Machine-learning estimates, not calculations

Calculations on Fm-3m Rh(111) on Fd-3m Ge(100) with ML-estimated r2SCAN+rVV10 (remark: this method failed a lab check: work of separation) yield an interface separation energy of 3.02 J/m².
With ML-estimated r2SCAN+rVV10, we obtain for a Pt3Sn(111)/ruthenium diboride-structured OsB2(110) stack (remark: this method has passed no lab check, and failed one on pairs that react) a work of interfacial separation per unit area of 3.26 J/m².
With ML-estimated r2SCAN+rVV10, we obtain for P63/mmc Zn(10-10) on P21/m ZrTe3(001) an interface separation energy of 0.59 J/m².
With ML-estimated r2SCAN+rVV10, we obtain for I4/mcm Nb5Si3(101) on Cmcm MgTi2O5(001) (remark: this method failed a lab check: work of separation) an interface separation energy of 2.26 J/m².
With ML-estimated r2SCAN+rVV10, we obtain for the CdBr2(0001) [P63mc] [4H polytype]/Ba2OTe(001) [P4/nmm] interface an interface separation energy of 0.28 J/m².
With ML-estimated r2SCAN+rVV10, we obtain for Fm-3m Co2FeAl(100) on R-3m NaTmS2(10-14) (remark: this method failed a lab check: work of separation) an interface separation energy of 2.01 J/m².
With ML-estimated r2SCAN+rVV10, we obtain for the PtSb(10-11) [P63/mmc]/VB2(10-12) [P6/mmm] interface an interface separation energy of 3.12 J/m².
With ML-estimated r2SCAN+rVV10, we obtain for the Ir(100) [Fm-3m]/InPO4(001) [Cmcm] interface (remark: this method failed a lab check: work of separation) an interface separation energy of 1.58 J/m².
With ML-estimated r2SCAN+rVV10, we obtain for R-3c Al2O3(01-12) on Pbcn MgNb2O6(010) an interface separation energy of 2.55 J/m².
Calculations on Pbcn V2C(010) on F-43m AlAs(110) with ML-estimated r2SCAN+rVV10 (remark: this method failed a lab check: work of separation) yield an interface separation energy of 2.53 J/m².
With ML-estimated r2SCAN+rVV10, we obtain for I4/mcm Ta2B(211) on R-3m Sb(0001) an interface separation energy of 1.98 J/m².
With ML-estimated r2SCAN+rVV10, we obtain for Fm-3m Al(100) on C2/c MgGeO3(11-1) (remark: this method failed a lab check: work of separation) an interface separation energy of 1.46 J/m².
Calculations on the Be(0001) [P63/mmc]/CoSi2(111) [Fm-3m] interface with ML-estimated r2SCAN+rVV10 yield an interface separation energy of 2.79 J/m².
Calculations on the Ba2Nb5O9(001) [P4/mmm]/CsPbBr3(010) [Pnma] interface with ML-estimated r2SCAN+rVV10 (remark: this method failed a lab check: work of separation) yield an interface separation energy of 0.89 J/m².
With ML-estimated r2SCAN+rVV10, we obtain for the MgI2(0001) [P-3m1]/C(111) [Fd-3m] interface an interface separation energy of 0.66 J/m².
Calculations on the IrGe(001) [Pnma]/LiCl(100) [Fm-3m] interface with ML-estimated r2SCAN+rVV10 (remark: this method failed a lab check: work of separation) yield an interface separation energy of 0.37 J/m².
Calculations on the TaS3(10-1) [P21/m]/Ag3PS4(010) [Pmn21] interface with ML-estimated r2SCAN+rVV10 (remark: this method failed a lab check: work of separation) yield an interface separation energy of 0.3 J/m².
Calculations on the YPt3(111) [Pm-3m]/NiSi2(111) [Fm-3m] interface with ML-estimated r2SCAN+rVV10 yield an interface separation energy of 3.15 J/m².
With ML-estimated r2SCAN+rVV10, we obtain for the Nb(110) [Im-3m]/TiH2(112) [I4/mmm] interface an interface separation energy of 2.91 J/m².
With ML-estimated r2SCAN+rVV10, we obtain for the CoGa3(001) [P42/mnm]/VN(100) [Fm-3m] interface an interface separation energy of 1.79 J/m².
With ML-estimated r2SCAN+rVV10, we obtain for Fd-3m YRh2(100) on R-3m HgIn(11-20) an interface separation energy of 2.86 J/m².
With ML-estimated r2SCAN+rVV10, we obtain for the Cr5B3(001) [I4/mcm]/BaSnO3(110) [Pm-3m] interface (remark: this method failed a lab check: work of separation) an interface separation energy of 3.44 J/m².
With ML-estimated r2SCAN+rVV10, we obtain for the TbZn(111) [Pm-3m]/Co(111) [Fm-3m] interface an interface separation energy of 3.34 J/m².
With ML-estimated r2SCAN+rVV10, we obtain for Im-3m W(111) on P-3m1 AgScSe2(10-10) (remark: this method failed a lab check: work of separation) an interface separation energy of 2.35 J/m².